Surrogate-model predictions

| Formula | Symmetry | Case | Functional | Remark | Result |
|---|---|---|---|---|---|
| SiC | P63mc | Bi on C moving with a neighbouring V_C [+1], 4H | surrogate r2SCAN | - | migration barrier 6.22 eV |
| bixbyite In2O3 | - | nearest-neighbor pair of a Si atom occupying an O site and F in place of one O atom | ML-predicted HSE06 | - | binding energy at E_F = the conduction band's bottom 0.62 eV |
| beta-Ga2O3 | C2/m | Lu_Ga-Ga_i complex | ML-HSE06 | - | binding energy at E_F = the conduction band's bottom 0.23 eV |
| monoclinic ZrO2 | P21/c | scandium atom occupying a zirconium site beside indium at a zirconium site | surrogate HSE06 | shallow levels aren't counted | energy of the 0/-2 transition above the valence band top 1.17 eV |
| CdTe | F-43m | Pd in interstitial configuration with charge 0, zinc-blende | estimated HSE06 | - | migration barrier 0.48 eV |
| diamond-cubic Ge | - | 1NN complex of Zn occupying one Ge site with a single Ge vacancy | ML-estimated HSE06 | - | defect-pair binding energy for Zn_Ge(-2) + v_Ge(-1) → Zn_Ge–v_Ge(-3) 0.52 eV |
| Cu2O | Pn-3m | interstitial Mo atoms in the +4 charge state, cuprite | ML-estimated r2SCAN | - | migration enthalpy 1.07 eV |
| hexagonal La2O3 | - | Ti at a site normally held by La next to Te at a site normally held by O | ML-HSE06 | - | binding energy of the pair in charge state -1 1.14 eV |
| C | Fd-3m | complex of one Li atom in an interstitial position and Al occupying one C site at nearest-neighbour separation | surrogate HSE06 | - | binding energy, neutral complex from neutral partners 5.63 eV |
| crystalline InGaZnO4, with Ga and Zn ordered in rows | - | La on Zn's site next to a vacancy of Ga | ML-predicted HSE06 | shallow levels aren't counted | energy of the -1/-2 transition above the valence band top 1.44 eV |
| antiferrodistortive SrTiO3 | - | single Fe atom replacing Ti paired with C substituting for Ti at nearest-neighbour distance | ML-predicted HSE06 | - | binding energy (positive if they attract) (between neutral defects) 0.1 eV |
| alpha-quartz SiO2 | P3221 | nearest-neighbour pair of the Al_Si substitutional defect and the Si monovacancy | estimated HSE06 | shallow levels aren't counted | position of the -4/-5 level above the VBM 6.27 eV |
| monoclinic HfO2 | - | Si_Hf-Co_i pair | surrogate HSE06 | - | energy released by the reaction Si_Hf(-2) + Co_i(-1) → Si_Hf–Co_i(-3) 0.85 eV |
| HfZrO4 | Pc | nearest-neighbour configuration of one W atom in place of a host Zr atom and a single Mg atom replacing Hf, an ordered alloy | surrogate HSE06 | - | association energy for Mg_Hf(-2) + W_Zr(0) → Mg_Hf–W_Zr(-2) 0.11 eV |
| cubic Y2O3 | - | K_i defect immediately neighbouring the Y monovacancy | ML-predicted HSE06 | shallow levels aren't counted | transition level above valence band (+1/-2) 1.5 eV |
| zinc-blende GaSb | - | substitutional Re on the Ga sublattice next to Zn substituting for Ga | estimated HSE06 | shallow levels aren't counted | ε(0/-1) above the valence band maximum 0.5 eV |
| silicon | - | single Mn interstitial with an interstitial Na atom as its nearest neighbour | estimated HSE06 | - | binding energy (positive if they attract) (Mn_i(0) + Na_i(+1) + e⁻ → Mn_i–Na_i(0)) 0.35 eV |
| wurtzite GaN | - | nearest-neighbor pair of a V_Ga vacancy and La in place of one Ga atom | ML-HSE06 | - | binding energy with the Fermi level at the valence band's top 1.75 eV |
| corundum (Al2O3) | - | C in place of one Al atom next to a Li atom occupying an Al site | ML-estimated HSE06 | - | binding energy associated with C_Al(+1) + Li_Al(0) → C_Al–Li_Al(+1) 1.66 eV |
| SiGe, ordered as zinc blende (the real alloy is random) | - | F at a site normally held by Si next to an interstitial K atom | ML-predicted HSE06 | shallow levels aren't counted | +2/+1 charge-state transition energy above the VBM 0.25 eV |
| TiC | Fm-3m | Ru substituting Ti and migrating via a Ti vacancy, rock-salt | ML-estimated r2SCAN | - | migration barrier 5 eV |
| Y3Al5O12 | Ia-3d | sulfur migration by the vacancy mechanism, garnet, on O's site, paired with a vacancy of O, charge +2 | ML-r2SCAN | - | migration barrier 1.9 eV |
| molybdenite (MoS2) | P63/mmc | nearest-neighbor pair of W on the Mo site and In substituting for Mo | estimated HSE06 | - | charge-neutral pair binding energy -0.08 eV |
| HfSiO4 | I41/amd | In-on-Hf substitution next to the Ge-on-Hf substitution | surrogate HSE06 | - | pair binding energy (Ge_Hf(+1) + In_Hf(0) → Ge_Hf–In_Hf(+1)) 0.15 eV |
| ZnTe | F-43m | Sn on Zn's site next to interstitial vanadium (V, which isn't a vacancy) | ML-estimated HSE | - | pairing energy (Sn_{Zn} (q = 0) + vanadium_{i} (q = 0) -> (Sn_{Zn}–vanadium_{i}) (q = 0), positive means attraction) 0.43 eV |
| ZrSiO4 | I41/amd | V_O-Si_i pair | surrogate HSE06 | shallow levels aren't counted | 0/-1 thermodynamic level (from VBM) 5.69 eV |
| zinc-blende GaP | - | V_Ga defect paired with a single Ga vacancy at nearest-neighbour distance | ML-estimated HSE06 | - | binding energy of the complex formed via v_Ga(-3) + v_Ga(-2) → v_Ga–v_Ga(-5) -1.47 eV |
| fluorite CaF2 | - | complex of substitutional As on the F site and Be occupying one Ca site at nearest-neighbour separation | ML-estimated HSE06 | - | association energy for As_F(+4) + Be_Ca(0) → As_F–Be_Ca(+4) 2.98 eV |
| anatase TiO2 | I41/amd | first-neighbour pair formed by one H atom in an interstitial position and the Ni_i defect | surrogate HSE06 | shallow levels aren't counted | (+3/+2) level measured from the valence band maximum 2.34 eV |
| wurtzite AlN | - | Re_Al-N_i pair | surrogate HSE06 | - | energy lowering upon pairing, Re_Al(+1) + N_i(+1) → Re_Al–N_i(+2) 1.25 eV |